RaSnO2 (010) surface (C2/c), from the bulk band edges / ML-r2SCAN / ionization energy: 3.19 eV